Estimated by a model fitted to DFT

Within surrogate r²SCAN+rVV10, SiS₂ (010) covered by tetragonal HfO₂ (001) is found to have a separation work of 0.21 J/m2. F-43m AlAs(100) on P21/c NdS2(100) was studied in surrogate r²SCAN+rVV10, where its separation work equals 1.15 J/m2. Within surrogate r²SCAN+rVV10, YGe (010) covered by TiO (201̄) is found to have a separation work of 2.36 J/m2. Within surrogate r²SCAN+rVV10, La₂O₂S (0001) covered by Nb₅Te₄ (100) (remark: this method failed a lab check: work of separation) is found to have a separation work of 0.24 J/m2. PrHg (110) covered by TiN (100) was studied in surrogate r²SCAN+rVV10, where its separation work equals 1.41 J/m2. Pm-3m BaZrO3(110) on I-42d CdSnP2(101) was studied in surrogate r²SCAN+rVV10, where its separation work equals 0.88 J/m2. Nb₃Si (100) covered by YCu₅ (101̄0) was studied in surrogate r²SCAN+rVV10, where its separation work equals 3.23 J/m2. Ag (001) deposited on Ti-terminated Ti₃SiC₂ (0001) was studied in surrogate r²SCAN+rVV10 (remark: this method has passed no lab check, and failed one on pairs that react), where its ideal work of separation (W_sep) equals 3.29 J/m2. Within surrogate r²SCAN+rVV10, Fm-3m Co2MnSi(110) on Pm-3m KNiF3(100) (remark: this method failed a lab check: work of separation) is found to have a separation work of 1.1 J/m2. Within surrogate r²SCAN+rVV10, TaB₂ (101̄1) covered by AlB₂ (0001) is found to have a separation work of 2.7 J/m2. Fm-3m Pt(110) on I4/mmm ZrAl3(001) was studied in surrogate r²SCAN+rVV10, where its separation work equals 5.72 J/m2. Within surrogate r²SCAN+rVV10, TaRu (101) covered by AlB₂ (101̄2) is found to have a separation work of 4.04 J/m2. Within surrogate r²SCAN+rVV10, OsP₂ (010) covered by bcc W (110) (remark: this method failed a lab check: work of separation) is found to have a separation work of 4.52 J/m2. Within surrogate r²SCAN+rVV10, Cr₃C (010) covered by Os (101̄0) is found to have a separation work of 7.6 J/m2. Within surrogate r²SCAN+rVV10, Mo (111) covered by Co₂MnSi (111) is found to have a separation work of 4.77 J/m2. Within surrogate r²SCAN+rVV10, LiGa (110) covered by Be (101̄1) is found to have a separation work of 1.82 J/m2.